1. TaMoN2 [P-6m2], (10-12) surface: ML-DFT-PBEsol γ_surf 2.4 J m⁻²
2. Ag3SbSe4 [Pmn2_1, #31], (010) surface plane: ML-DFT (r2SCAN) γ_surf 0.1 J m⁻²
3. bismuth selenoiodide (BiSeI) [P-3m1, #164], (0001) surface plane: ML-r2SCAN+D4 γ_surf 0.1 J m⁻²
4. Al2HgSiP4 [I-4, #82], (120) surface plane: ML-DFT (r2SCAN) γ_surf 0.9 J m⁻²
5. Ni12Mn3Ta [P4/mmm, #123], (114) surface plane: ML-DFT (r2SCAN) γ_surf 2.4 J m⁻²
6. Sc3MgO [Cmcm], (112) surface: ML-DFT (r2SCAN) γ_surf 1.2 J m⁻²
7. RbNa3P2O7 [C222_1, #20], (010) surface plane: ML-DFT (r2SCAN) γ_surf 0.4 J m⁻²
8. HfSrP2 [I-42d, #122], (101) surface plane: ML-DFT (r2SCAN) γ_surf 0.8 J m⁻²